Surrogate-model predictions for possibly hypothetical materials:

CdZr3O4F6 (space group Fm-3m) by ML-r2SCAN shifted to the HSE06 gap+SOC → direct absorption edge (α = 1 μm⁻¹) 5.99 eV
Li-Tl-Bi compound Li2TlBi (space group Fm-3m) by ML-DFT (r2SCAN) → atomization energy per atom with SOC 1.98 eV atom⁻¹
Ga-Fe-Co-Re compound Ga7FeCo3Re6 (space group I4/mmm) by ML-DFT (r2SCAN) → imaginary dielectric function ε_2 (interband only) at 1 eV 35.5
BaPd3Mg2 (space group C2/m) by ML-DFT (r2SCAN) → absorption cross section per unit volume of a small sphere in water from 700 to 1350 nm 6.22 μm²/μm³
scandium cobalt oxide Sc3Co4O8 (space group R-3m) by ML-r2SCAN+U shifted to the HSE06 gap → Δn (long-wavelength limit) 0.054
palladium selenide Pd5Se2 (space group C2/c) by ML-DFT (r2SCAN) → bulk modulus B 127 GPa
TlW4Al8 (space group I4/mmm) by ML-DFT (r2SCAN) → Pugh's ductility index (B/G) 1.73
La-Zn-Al compound La3ZnAl2 (space group P-3m1) by ML-DFT (r2SCAN) → ρ_0λ product 24.3 ×10⁻¹⁶ Ω m²
magnesium vanadium cobalt telluride Mg15V4Co5Te48 (space group C2/m) by ML-r2SCAN+rVV10 → density of states at the Fermi energy 0.242 per eV per atom
lanthanum magnesium zinc silicide LaMgZn2Si2 (space group P-3m1) by ML-DFT (r2SCAN) → imaginary dielectric function ε_2 (interband only) at 0.75 eV 28.1
Tm7Al7Cu8PdRu (space group P4mm) by ML-DFT (r2SCAN) → localized surface plasmon resonance quality factor −ε_1/ε_2 at 633 nm 0.21
Zn-Fe-W-Au compound Zn2Fe2W5Au (space group Cm) by ML-DFT (r2SCAN) → ε′(633 nm) 3.9